A fitted model's guesses for possibly hypothetical materials (not simulated directly)

At the ML-DFT (r2SCAN) level, Bi1 Nb1 O6 Sn1 in P1, #1 shows a bulk-to-shear modulus ratio of 2.07.
According to ML-DFT (r2SCAN), Ce3 O10 Sr4 in I4/mmm, #139 has a valence band DOS mass of 5.4 m₀.
At the ML-DFT (r2SCAN) level, Gd1 Pd2 Si1 in Pnma, #62 shows a current spin polarisation P of 2 %.
According to ML-DFT (r2SCAN), Ag1 Pt2 Sc4 Zn1 in R-3m, #166 has a Poisson's ratio (μ) of 0.343.
At the ML-DFT (r2SCAN) level, Hf1 Os6 Zn6 in Immm, #71 shows a ρ0λ along the best axis of 11.2 ×10⁻¹⁶ Ω m².
According to ML-DFT (r2SCAN), Ca2 La1 N5 Sc1 Y5 in Amm2, #38 has a position of the reflectivity dip of 473 nm.
According to ML-r²SCAN+rVV10, Pb(111) on Zr-ended ZrB2(0001) (aluminium diboride structure) has a separation between the metal and substrate slabs of 2.59 angstrom.
According to ML-DFT (r2SCAN), Ca1 Hf1 Li2 O4 in P3121, #152 has a ρ_calc of 5.44 g/cm^3.